Output of a DFT surrogate (not calculations)

When amorphous Mg2Ta2O7 on GaAs is calculated with ML-r2SCAN with hybrid band edges (remark: a learned potential made the glass; this method failed a lab check), the conduction band discontinuity (Mg2Ta2O7 minus GaAs) is 1.8 eV. When amorphous Al0.8Ti0.2O1.6 deposited on Si is calculated with ML-r2SCAN with hybrid band edges (remark: a learned potential made the glass; this method failed a lab check), the conduction band discontinuity (Al0.8Ti0.2O1.6 minus Si) is 0.9 eV.